Formula, Method, Remark, Density ρ [g/cm³]
amorphous Sn0.54Si0.14S0.32, ML-r²SCAN+rVV10, a learned potential made the glass, 4.53